# Properties predicted by machine learning for known or invented materials (not calculations)

| Formula | Symmetry | Method | Bulk elastic modulus [GPa] |
|---|---|---|---|
| Pb2Y4O(NO3)6 | Fd-3m, no. 227 | ML-r2SCAN | 73 |
| B6O3N4 | P-62m, no. 189 | ML-r2SCAN | 93 |